Calculated results with some random noise added

We ran approximate hybrid DFT (HSE06) on the C_N-Al_Si complex in beta-silicon nitride (P63/m) and found that its acceptor ionization energy (0/-) is 2.32 eV.
When the Ti_Al-Ca_Al complex in α-alumina (R-3c) is calculated with approximate hybrid DFT (HSE06), the (-/2-) defect level above the top of the valence band is 6.17 eV.
When the V_C-Al_Si complex in 3C-silicon carbide is calculated with approximate hybrid DFT (HSE06), the (+/0) defect level above the top of the valence band is 1.86 eV.
When the Ge_Ga-Ge_Ga complex in beta-gallium oxide is calculated with approximate hybrid DFT (HSE06) (remark: at or just beyond a band edge in HSE06), the (2+/0) defect level above the top of the valence band is 4.53 eV.
We ran approximate hybrid DFT (HSE06) on a F_i center in monoclinic zirconia (remark: the host may rearrange around F_i(0); F_i can rearrange into a lower defect) and found that its acceptor ionization energy (0/-) is 1.04 eV.
We ran approximate hybrid DFT (HSE06) on the O_N-C_N complex in disilicon dinitride oxide (Si2N2O) (Cmc21) (remark: C_N–O_N(0) has rearranged away from the named sites) and found that its (+/0) defect level above the top of the valence band is 1.43 eV.